Surrogate-model predictions

monoclinic HfO2, Fe_Hf-Cu_i pair; ML-estimated HSE06; neutral-state association energy 4.91 eV
4H-SiC, substitutional Br on the Si site adjacent to Te on the Si sublattice; ML-predicted HSE06 (remark: shallow levels aren't counted); +3/+2 charge-state transition energy above the VBM 1.43 eV